Machine-learning estimates, not calculations

YbHg (100)/hafnium ditelluride (0001); ML-predicted r²SCAN+rVV10; W_sep: 1.5 J m-2
zirconium monotelluride (10-11)/niobium-tin (110); ML-predicted r²SCAN+rVV10; W_sep: 3.1 J m-2
LiTl (110)/iron (111); ML-predicted r²SCAN+rVV10; W_sep: 2.3 J m-2
P4/mmm FePt(100) on P63/mmc AuSn(0001); ML-predicted r²SCAN+rVV10; W_sep: 3.3 J m-2
zirconium monotelluride (11-20)/sodium fluoride (100); ML-predicted r²SCAN+rVV10 (remark: this method failed a lab check: work of separation); W_sep: 0.4 J m-2
Cr(110) on B-ended MoB2(0001) (rhombohedral MoB2 structure); ML-predicted r²SCAN+rVV10 (remark: this method has passed no lab check, and failed one on pairs that react); W_sep: 4.8 J m-2
titanium disilicide (001) (Fddd)/V3B4 (112); ML-predicted r²SCAN+rVV10; W_sep: 3.9 J m-2
Cu2SnTe3 (101)/zirconium (0001); ML-predicted r²SCAN+rVV10; W_sep: 2.2 J m-2
dimolybdenum carbide (101)/nickel monoboride (010); ML-predicted r²SCAN+rVV10; W_sep: 3.8 J m-2
tantalum (100)/strontium selenide (100); ML-predicted r²SCAN+rVV10 (remark: this method failed a lab check: work of separation); W_sep: 1 J m-2
P63/mmc Ti2GaC(0001) on P-3m1 Ta2C(0001); ML-predicted r²SCAN+rVV10; W_sep: 5.6 J m-2
PaIr3 (110)/strontium stannate (001); ML-predicted r²SCAN+rVV10 (remark: this method failed a lab check: work of separation); W_sep: 2.9 J m-2